Machine-learning estimates, not calculations

Task: estimate the ML-predicted r²SCAN result for diffusion of the Nb(Ge)-v(Ge) complex in germanium oxide (space group P42/mnm, tetragonal) (rutile, charge state -3).
Answer: migration barrier 3.21 eV

Q: What does ML-HSE give for Ba on Ga's site next to S on O's site in β-Ga2O3 (space group C2/m)?
A: The pair binding energy ((Ba(Ga)–S(O))^{•} from Ba(Ga)′ + S(O)^{••}, energy cost of separating the pair) is 1.44 eV.

Task: estimate the ML-estimated HSE result for the tin-oxygen pair (Sn(Zn)–O(Zn)) in wurtzite zinc(II) oxide.
Answer: pair binding energy ((O(Zn)–Sn(Zn))^{••} from O(Zn)^{×} + Sn(Zn)^{••}, energy cost of separating the pair) 0.8 eV

Task: estimate the estimated HSE result for the lithium-hydrogen pair (Li(i)–H(i)) in m-zirconium oxide (remark: shallow levels aren't counted).
Answer: (0/+2) transition level above the valence band 3.71 eV

Task: estimate the ML-HSE result for the tin-arsenic pair (Sn(Al)–As(N)) in wurtzite aluminum nitride (remark: shallow levels aren't counted).
Answer: (−1/+1) transition level below the conduction band 1.31 eV

Task: estimate the surrogate HSE result for the potassium-arsenic pair (K(i)–As(O)) in corundum (aluminium oxide).
Answer: pair binding energy (neutral defects, energy cost of separating the pair) 5.2 eV

Task: estimate the ML-predicted HSE result for the nickel-chromium pair (Ni(i)–Cr(i)) in diamond cubic silicon (space group Fd-3m, cubic).
Answer: pair binding energy (Fermi level in the middle of the gap, energy cost of separating the pair) 0.22 eV

Q: What does ML-predicted HSE give for interstitial vanadium complexed with a substitutional nitrogen impurity at the oxygen site in monoclinic hafnium dioxide?
A: The pair binding energy (neutral defects, energy cost of separating the pair) is 3.19 eV.

Q: What does estimated r²SCAN give for Cr migration by the interstitial mechanism in InP (space group F-43m) (zinc-blende, charge +3)?
A: The migration barrier is 1.47 eV.

Q: What does ML-estimated HSE give for the hydrogen-manganese pair (H(i)–Mn(Sc)) in cubic scandium(III) oxide (space group Ia-3, cubic)?
A: The pair binding energy (Fermi level at the conduction band minimum, energy cost of separating the pair) is -0.33 eV.

Task: estimate the ML-predicted HSE result for the yttrium-iodine pair (Y(Ga)–I(As)) in zincblende gallium(III) arsenide (space group F-43m, cubic).
Answer: pair binding energy (neutral defects, energy cost of separating the pair) 0.3 eV

Q: What does estimated HSE give for the yttrium-carbon pair (Y(Si)–C(N)) in sinoite (disilicon dinitride oxide) (remark: shallow levels aren't counted)?
A: The acceptor ionization energy (−1/0) is 1.97 eV.

Task: estimate the surrogate HSE result for Ge on Si's site next to K on Si's site in α-quartz SiO2 (space group P3221) (remark: shallow levels aren't counted).
Answer: (−2/−1) double acceptor level above the valence band 3.39 eV

Q: What does ML-r²SCAN give for B migration by the interstitial mechanism in C (space group Fd-3m) (diamond-cubic, charge +3)?
A: The migration barrier is 1.26 eV.

Task: estimate the ML-estimated r²SCAN result for diffusion of the F(O)-v(O) complex in titania (space group I41/amd, tetragonal) (anatase, charge state +1).
Answer: migration barrier 2.23 eV

Task: estimate the ML-predicted HSE result for the sodium-potassium pair (Na(i)–K(i)) in zincblende gallium(III) phosphide.
Answer: pair binding energy (neutral defects, energy cost of separating the pair) -0.1 eV

Q: What does estimated r²SCAN give for diffusion of the Sn(Zn)-v(Zn) complex in zinc(II) sulfide (space group F-43m, cubic) (zinc-blende, charge state -2)?
A: The migration barrier is 1.67 eV.

Q: What does estimated HSE give for the scandium-lithium pair (Sc(Hf)–Li(Zr)) in HZO (space group Pc, monoclinic) (ordered alloy)?
A: The pair binding energy (Fermi level in the middle of the gap, energy cost of separating the pair) is -0.37 eV.

Task: estimate the estimated HSE result for the manganese-silicon pair (Mn(i)–Si(La)) in hexagonal lanthanum(III) oxide (space group P-3m1, trigonal) (remark: shallow levels aren't counted).
Answer: (−2/0) transition level above the valence band 4.77 eV

Task: estimate the ML-HSE result for the lanthanum-beryllium pair (La(B)–Be(B)) in c-boron nitride (remark: shallow levels aren't counted).
Answer: acceptor ionization energy (−1/0) 1.86 eV

Q: What does ML-predicted r²SCAN give for diffusion of the Ti(Zn)-v(Zn) complex in zinc telluride (space group F-43m, cubic) (zinc-blende, charge state 0)?
A: The migration barrier is 1.4 eV.

Task: estimate the ML-estimated HSE result for Sr on Ga's site next to a vacancy of In in InGaZnO4 (space group P2/m) (an ordered alloy).
Answer: pair binding energy ((Sr(Ga)–v(In))′ from Sr(Ga)′ + v(In)^{×}, energy cost of separating the pair) 1.07 eV

Task: estimate the surrogate HSE result for the selenium-boron pair (Se(O)–B(Y)) in C-type yttrium(III) oxide.
Answer: pair binding energy (neutral defects, energy cost of separating the pair) 1.55 eV

Task: estimate the ML-predicted HSE result for F on O's site next to In on Mg's site in MgO (space group Fm-3m).
Answer: pair binding energy (neutral defects, energy cost of separating the pair) 1.06 eV